{"formula": "Pb4LuSb3O13", "sg": "R3m", "xc": "ML-r²SCAN + spin-orbit coupling", "coefficient α of the linear-in-k spin splitting in the conduction band [eV Å]": 0.0753}
{"formula": "Sr2LaInSe4", "sg": "P2/m", "xc": "ML-r²SCAN + spin-orbit coupling", "coefficient α of the linear-in-k spin splitting in the conduction band [eV Å]": 0.0000}
{"formula": "P4Br3ClO4", "sg": "P212121", "xc": "ML-r²SCAN + spin-orbit coupling", "coefficient α of the linear-in-k spin splitting in the conduction band [eV Å]": 0.1039}
{"formula": "MgBe2H6", "sg": "P21/c", "xc": "ML-r²SCAN + spin-orbit coupling", "coefficient α of the linear-in-k spin splitting in the conduction band [eV Å]": 0.0000}
{"formula": "C16Br6O8Co2", "sg": "C2/m", "xc": "ML-r²SCAN + spin-orbit coupling", "coefficient α of the linear-in-k spin splitting in the conduction band [eV Å]": 0.0000}
{"formula": "Cr2Hg6Ru3O18", "sg": "P-1", "xc": "ML-r²SCAN + spin-orbit coupling", "coefficient α of the linear-in-k spin splitting in the conduction band [eV Å]": 0.0000}
{"formula": "Ag2MgHfSe4", "sg": "I-42m", "xc": "ML-r²SCAN + spin-orbit coupling", "coefficient α of the linear-in-k spin splitting in the conduction band [eV Å]": 0.1119}
{"formula": "K2PtI2Cl4", "sg": "I4/mmm", "xc": "ML-r²SCAN + spin-orbit coupling", "coefficient α of the linear-in-k spin splitting in the conduction band [eV Å]": 0.0000}
{"formula": "Y2S2Te", "sg": "P63/mmc", "xc": "ML-r²SCAN + spin-orbit coupling", "coefficient α of the linear-in-k spin splitting in the conduction band [eV Å]": 0.0000}
{"formula": "KLaMgBr6", "sg": "P-31c", "xc": "ML-r²SCAN + spin-orbit coupling", "coefficient α of the linear-in-k spin splitting in the conduction band [eV Å]": 0.0000}
{"formula": "ordered CdSnAs1.5P0.5", "sg": "C2", "xc": "ML-r²SCAN + spin-orbit coupling", "coefficient α of the linear-in-k spin splitting in the conduction band [eV Å]": 0.6773}
{"formula": "MgSn(CO3)2", "sg": "R-3", "xc": "ML-r²SCAN + spin-orbit coupling", "coefficient α of the linear-in-k spin splitting in the conduction band [eV Å]": 0.0000}
{"formula": "ordered K1.75Na0.25HfF6", "sg": "P-1", "xc": "ML-r²SCAN + spin-orbit coupling", "coefficient α of the linear-in-k spin splitting in the conduction band [eV Å]": 0.0000}
{"formula": "YZnSbO", "sg": "R-3m", "xc": "ML-r²SCAN + spin-orbit coupling", "coefficient α of the linear-in-k spin splitting in the conduction band [eV Å]": 0.0000}
{"formula": "AgInW2O6", "sg": "C2/c", "xc": "ML-r²SCAN + spin-orbit coupling", "coefficient α of the linear-in-k spin splitting in the conduction band [eV Å]": 0.0000}
{"formula": "C10H8Zn8Pt", "sg": "C2/c", "xc": "ML-r²SCAN + spin-orbit coupling", "coefficient α of the linear-in-k spin splitting in the conduction band [eV Å]": 0.0000}